Machine-learning estimates, not calculations

According to ML-estimated HSE, Zr on Hf's site next to interstitial Na in HfO2 (Pca21) has a binding energy (positive if they attract) (Zr_Hf(0) + Na_i(+1) → Zr_Hf–Na_i(+1)) of 0.02 eV.
According to ML-estimated HSE, interstitial Be next to interstitial Fe in wurtzite GaN (P63mc) (remark: shallow levels aren't counted) has a transition level above valence band (+4/+3) of 0.22 eV.
At the estimated HSE level, a pair made of Ga-site La and interstitial Ga in zinc-blende GaP (remark: shallow levels aren't counted) shows a transition level above valence band (+3/+1) of 0.73 eV.
At the ML-HSE level, the Ca–vacancy pair in diamond cubic Si (Fd-3m, #227) shows a binding energy (positive if they attract) (Fermi level at mid-gap) of 3.56 eV.